Machine-learning estimates for real and hypothetical materials (not first-principles results)

IrLa on amorphous ZrO2 with 2 O/nm² between them / ML-DFT (r2SCAN) (remark: a learned potential made the glass; this method failed a lab check) / effective work function 3.53 eV
cubic zirconium (Zr) (space group Im$\bar{3}$m, no. 229), indium dissolved at low concentration / ML-DFT (r2SCAN) / solution energy relative to the elemental solute -1.01 eV